Estimates, from a fitted model

# ML-estimated C_33 [GPa]; ML-estimated Debye temperature Θ_D [kelvin]; ML-estimated average atomic volume [Å³]; ML-estimated bulk modulus [GPa]
GaAsSe4 (#152), 44.9 186 26.6 22
Fe0.99Mg0.01NO3, 89 379 11.61 59
CdB2Cl8, 20.2 169 25.1 12
MnAg18Ge7O24, 113 222 14.32 90
CaZn4.75Te0.25, 135 326 18.20 65
Na6Al3P5, 62 354 21.7 37
SrY3Ca2Tm3Sb8, 100 235 29.7 52
Mg0.94TiSn0.06O3 (#148), 275 671 10.34 160